Predictions of a model fitted to DFT for real and hypothetical materials (not simulated directly)

Calculations on the (112) surface of HgAs4 (P212121) with ML-r²SCAN+rVV10 yield an IP of 4.98 eV. With ML-DFT (r2SCAN), we obtain for amorphous La54Na22Ti12Al12 oxynitride with 20% N (remark: a learned potential made the glass) an ε(0) of 21.1.